Machine-learning estimates, not calculations

Fe at an interstitial site next to interstitial Cr in theta-Al2O3 (C2/m) was studied in ML-HSE06 (remark: shallow levels aren't counted), where its thermodynamic charge transition level (+3/+2) from the valence band equals 1.87 eV.

Within ML-HSE06, the Cr_i-Na_i pair in diamond cubic Si (Fd-3m) (remark: shallow levels aren't counted) is found to have a E(+2/+1) − E_VBM of 0.66 eV.